Estimates, from a fitted model

For each compound: ML-estimated bulk modulus [GPa]; ML-estimated maximum zone-centre phonon frequency [wavenumbers]
cubic Au2O (Pn-3m) = 79 550
Ca0.7La0.3MnO3 = 178 700
La0.1Tb0.9 = 38.3 130
WS0.6Se1.4 = 55 410
Li7SbS6 = 31.9 460
ZrNb3VIO7 = 117 760
Ti5V6O25 = 68 990